Estimates, from a fitted model

# ML-estimated hardness [GPa]; ML-estimated formation enthalpy [eV/atom]; ML-estimated Debye temperature Θ_D [K]; ML-estimated polycrystalline bulk modulus [GPa]; ML-estimated atomic volume [Å³/atom]
Hf₀.₇Zr₀.₃B₂ | 20 -1.10 753 248 9.95
Ta₀.₉Re₀.₁ | 4.2 -0.10 274 216 17.74
NbN₀.₆₈₆C₀.₂₉₄ [Fm3̄m] | 18 -1.03 477 300 10.68
Li₀.₉₉Ni₀.₀₁ | 0.079 0.00 303 12.4 21.3
SiPbTb | 2.5 -0.61 218 69 23.5
Ag₂Ge(AsS₃)₂ | 1.1 -0.24 203 26.7 22.0
Ag₈SiSe₆ | 1.0 -0.23 151 48.0 21.9
Sc₂O₂(MoO₃) | 11 -3.20 589 178 11.48
EuSmKS₃ | 2.0 -2.22 247 43.1 27.3
Gd₂Mg [P6₃/mmc] | 1.2 -0.12 197 36.3 30.0
NaMgAuO3 | 4.5 -1.60 350 85 12.10
B0.99Al0.11Ni | 15 -0.32 597 233 8.53
Cs₂Se₄S | 0.79 -0.74 124 12.4 35.0
HgTe0.9S0.1 | 0.38 -0.16 135 46.6 32.5
Ca₃Sb₂Rh₉Pd₄ | 4.7 -0.48 280 154 16.64
P0.3As1.7Te3 | 1.2 -0.03 179 34.3 28.1
RuVNiIr | 3.9 -0.27 443 263 12.92
Mn₂Bi₂O₇ | 7.9 -1.61 376 127 11.92
Ta₀.₉₉Re₀.₀₁ | 1.2 -0.03 255 199 18.06
Mg₄O | 1.9 -0.90 473 55 17.48
Ta₀.₆V₀.₄C [Fm3̄m] | 34 -0.67 665 315 10.37
As₀.₂₇Au₁.₇₃ | 1.6 0.06 135 130 17.45
Al₂Sn₂O₇ | 14 -2.57 618 219 10.59
Ti₆Tl₅CuSe₂₇ | 1.3 -0.67 172 28.5 25.2
BaSr₂Bi₂ | 1.2 -1.05 160 26.4 42.6
Si₁.₂Ga₁.₈Ni₂ | 6.8 -0.43 378 146 12.93
ScTiPd | 4.0 -0.60 294 114 17.91
Ti₁.₀₈Nb₀.₄₅B₀.₄₅Cr₄.₀₂ | 11 -0.12 541 214 12.84
Tm4BiHo3 | 1.2 -0.39 180 52 29.4